# Neural-network predictions for known or invented materials (not first-principles results)

Crystal, Symmetry, Functional, Debye temperature ΘD based on the mean phonon frequency ⟨ω⟩ [K]
MnTi2O2(PO4)2, P2_1/c, ML-r2SCAN+U, 910
GeTaN3, Cc, ML-r2SCAN, 820
Si3S4, Fd-3m, ML-r2SCAN, 515
Zr2Ni2Bi, C2/m, ML-r2SCAN+rVV10, 283
KGdBeF6, P2_1/m, ML-r2SCAN, 579
Rb2AgYF6, Fm-3m, ML-r2SCAN+U, 321
SrY3AlPd3F20, P2_12_12_1, ML-r2SCAN, 518
Y3Al2Te3P3, Pmmn, ML-r2SCAN, 361
ZnTiWO6, P4_2nm, ML-r2SCAN+U, 708
CuRh2Te2S2, P2/m, ML-r2SCAN, 346
Ca3BiO3Cl3, Pnma, ML-r2SCAN, 442
Y2Te2O7, I4_1/a, ML-r2SCAN+U, 619
MgTl5Ga2SbSe8, R3, ML-r2SCAN+rVV10, 206
BaAl2S4, Fddd, ML-r2SCAN, 473
Ca5As4, Cmce, ML-r2SCAN+rVV10, 292
Ca4As6N12S, I-43m, ML-r2SCAN, 805
AuGaTe, C2/m, ML-r2SCAN+rVV10, 223
Ag2WO4, Fd-3m, ML-r2SCAN, 553
GdMn2Co4Si2Au8, P4/mmm, ML-r2SCAN, 269
Nd4GeTe3, C2, ML-r2SCAN, 201
MgIr2, Fd-3m, ML-r2SCAN, 299
Pt2ZnIn, P4/mmm, ML-r2SCAN, 231
MgTi2Fe3O8, Fddd, ML-r2SCAN+U, 682
SrMoFO6, C2/c, ML-r2SCAN+U, 707
CrAs2, Fdd2, ML-r2SCAN, 350
C13H8BrNOS, P2_1, ML-r2SCAN, 1969
Mg4Sb6N12Se, I-43m, ML-r2SCAN, 763
Y15GdO24, C2, ML-r2SCAN, 612
Ti4Co7Ga6, Im-3m, ML-r2SCAN, 378
ordered In0.4Ga0.6Mo0.4W0.6N3, C2/m, ML-r2SCAN, 784
YAl3, R-3m, ML-r2SCAN, 418
Cu4CoGe2S7, C2, ML-r2SCAN, 410